- La16Ni7VO24F16 (#2): ML-r2SCAN+U shear modulus G 50 GPa
- amorphous Sb69W31 oxide: ML-r2SCAN meta-GGA (remark: a learned potential made the glass) formation energy per atom (ΔE_f) -1.9 eV per atom
- BaCoBr4 (#141): ML-r2SCAN+U shear modulus G 7 GPa
- amorphous 41TiO2–35SrO–18BaO–6SiO2 (mol%): ML-r2SCAN meta-GGA (remark: a learned potential made the glass) formation energy per atom (ΔE_f) -3.2 eV per atom
- Zn(10-10)/single-layer SnO junction: ML-r2SCAN+rVV10 rigid work of separation 0.4 J/m^2
- a-P0.8Si0.2O2.4 deposited on 4H-SiC: ML-r2SCAN with hybrid band edges (remark: a learned potential made the glass; this method failed a lab check) conduction band discontinuity ΔE_c (positive if higher in the insulator) 4.6 eV
- Ge/ZnS0.25Se0.75 heterojunction grown on ZnS(001): ML-HSE06 with spin–orbit coupling (remark: this method failed a lab check) valence band discontinuity ΔE_v (positive if higher in the first layer) 1.7 eV
- Rh dissolved in Cu at 450 K: ML-r2SCAN meta-GGA Gibbs free energy of grain boundary segregation -0.1 eV